Estimated by a model fitted to DFT

- RhF3 (10-14) covered by BAs (110): surrogate r2SCAN+rVV10 interface separation energy 2.5 J m⁻²
- Cu (100) covered by LaRh (010): surrogate r2SCAN+rVV10 interface separation energy 2.3 J m⁻²
- ZnO (11-20) covered by Pd4S (100): surrogate r2SCAN+rVV10 (remark: this method failed a lab check: work of separation) interface separation energy 1.8 J m⁻²
- AcH2 (111) covered by ZrTe2 (0001): surrogate r2SCAN+rVV10 interface separation energy 1.5 J m⁻²
- YH2 (111) covered by Cu (100): surrogate r2SCAN+rVV10 interface separation energy 2 J m⁻²
- Pbcn Mo2C(111) on I222 Ag2BaSnS4(001): surrogate r2SCAN+rVV10 (remark: this method failed a lab check: work of separation) interface separation energy 2.2 J m⁻²
- YSe (100) covered by LaH2 (111): surrogate r2SCAN+rVV10 interface separation energy 0.9 J m⁻²
- Au (111)/AlN (10−10) (wurtzite structure): surrogate r2SCAN+rVV10 (remark: this method failed its lab check) work of interfacial separation per unit area 1.9 J m⁻²
- rhombohedral GeTe (11-20) covered by ScNbO4 (110): surrogate r2SCAN+rVV10 interface separation energy 0.5 J m⁻²
- Ca3SiO (110) covered by AuSn (0001): surrogate r2SCAN+rVV10 (remark: this method failed a lab check: work of separation) interface separation energy 1.9 J m⁻²
- NaH (100) covered by MoB (001): surrogate r2SCAN+rVV10 (remark: this method failed a lab check: work of separation) interface separation energy 0.9 J m⁻²
- Fe (110)/HfSi2 (101) (C49 structure): surrogate r2SCAN+rVV10 (remark: this method has passed no lab check, and failed one on pairs that react) work of interfacial separation per unit area 4.4 J m⁻²
- Pm-3m SrMg(111) on Pnma SrCaSi(100): surrogate r2SCAN+rVV10 (remark: this method failed a lab check: work of separation) interface separation energy 1.1 J m⁻²
- KBr (100) covered by PrH2 (111): surrogate r2SCAN+rVV10 (remark: this method failed a lab check: work of separation) interface separation energy 0.2 J m⁻²
- Sc4C3 (110) covered by V3S (110): surrogate r2SCAN+rVV10 (remark: this method failed a lab check: work of separation) interface separation energy 2.3 J m⁻²
- CdAs2O6 (10-10) covered by MgCu2 (100): surrogate r2SCAN+rVV10 (remark: this method failed a lab check: work of separation) interface separation energy 3.6 J m⁻²